Estimates, from a fitted model

# ML-estimated thermal conductivity [W/(m K)]; ML-estimated enthalpy of formation [eV/atom]; ML-estimated Debye θ [K]; ML-estimated melting point [kelvin]
Al2Sn2O7 | 6.7 -2.6 618 1992
CsYb(WO4)2 | 2.8 -2.8 312 1712
KAgTe | 1.0 -0.70 172 1091
La3Ga5O12 | 4.6 -2.9 452 1933
MgNiSn | 53 -0.30 328 1184
As4SiTe4 | 0.9 -0.09 202 715
KY(MoO4)2 | 3.1 -2.5 321 1405
Ta4VS8 | 3.3 -1.2 330 1784
GaPrCr2S6 | 1.2 -1.3 334 1521
Al0.65B0.35N | 23 -1.4 1041 2002
Ni3Si2S2 | 17 -0.51 391 1126
CsK2I3 | 1.2 -1.7 115 873
Be0.25Cd0.75Se | 2.5 -0.73 215 1413
NaSnSb | 1.6 -0.29 190 793
KHg5Cl11 | 0.37 -0.9 120 558
Ti2VSn6 | 12 -0.27 281 1269